Surrogate-model predictions for real and hypothetical materials (not simulated directly)

ML-r2SCAN+rVV10 predicts that glassy La-doped Ta2O5 (7 cation % La) (remark: a learned potential made the glass) has a formation energy relative to the pure elements of -3.08 eV per atom.
ML-r2SCAN+rVV10 gives amorphous Zn69Ga31 oxide (remark: a learned potential made the glass) a formation energy relative to the pure elements of -1.70 eV per atom.
ML-r2SCAN+rVV10 predicts that amorphous Mg65Al29Zr6 oxide (remark: a learned potential made the glass) has a formation energy relative to the pure elements of -3.06 eV per atom.
ML-r2SCAN+rVV10 gives amorphous SiAlCaON (20.2 at.% Si, 17.1 at.% Al, 6.6 at.% Ca, 23 at.% O and 33.1 at.% N) (remark: a learned potential made the glass) a formation energy relative to the pure elements of -1.99 eV per atom.
ML-r2SCAN+rVV10 gives amorphous tantalum titanium lead oxide (Ti/(Ta+Ti+Pb) = 0.23, Pb/(Ta+Ti+Pb) = 0.08) (remark: a learned potential made the glass) a formation energy relative to the pure elements of -3.01 eV per atom.
ML-r2SCAN+rVV10 predicts that amorphous Te-As-Sb (13 at.% As and 7 at.% Sb, balance Te) (remark: a learned potential made the glass) has a formation energy relative to the pure elements of 0.11 eV per atom.
ML-DFT-r2SCAN predicts that amorphous Co-P-Si (20 at.% P and 7 at.% Si, balance Co) (remark: a learned potential made the glass) has a formation energy relative to the pure elements of -0.16 eV per atom.
ML-r2SCAN+rVV10 gives amorphous Se-Sn-Hf-Ge (29 at.% Sn, 22 at.% Hf and 14 at.% Ge, balance Se) (remark: a learned potential made the glass) a formation energy relative to the pure elements of -0.54 eV per atom.
ML-DFT-r2SCAN gives amorphous Co43B35Zr17Hf5 (remark: a learned potential made the glass) a formation energy relative to the pure elements of -0.27 eV per atom.
ML-DFT-r2SCAN gives amorphous Co-Fe-B-Ta (29 at.% Fe, 15 at.% B and 4 at.% Ta, balance Co) (remark: a learned potential made the glass) a formation energy relative to the pure elements of 0.02 eV per atom.
ML-r2SCAN+rVV10 predicts that amorphous C:H (55 at.% H, density 2.347 g/cm³) (remark: a learned potential made the glass) has a formation energy relative to the pure elements of 0.14 eV per atom.
ML-r2SCAN+rVV10 gives amorphous Si-C-B-Ni (31 at.% C, 22 at.% B and 14 at.% Ni, balance Si, density 2.683 g/cm³) (remark: a learned potential made the glass) a formation energy relative to the pure elements of 0.16 eV per atom.
ML-r2SCAN+rVV10 gives amorphous Se-Si-Zn (18 at.% Si and 12 at.% Zn, balance Se) (remark: a learned potential made the glass) a formation energy relative to the pure elements of -0.35 eV per atom.
ML-r2SCAN+rVV10 predicts that amorphous Nb35Se65 (remark: a learned potential made the glass) has a formation energy relative to the pure elements of -0.73 eV per atom.
ML-r2SCAN+rVV10 gives amorphous indium titanium oxide (Ti/(In+Ti) = 0.35) (remark: a learned potential made the glass) a formation energy relative to the pure elements of -2.40 eV per atom.
ML-r2SCAN+rVV10 gives amorphous tantalum bismuth titanium oxide (Bi/(Ta+Bi+Ti) = 0.35, Ti/(Ta+Bi+Ti) = 0.14) (remark: a learned potential made the glass) a formation energy relative to the pure elements of -2.61 eV per atom.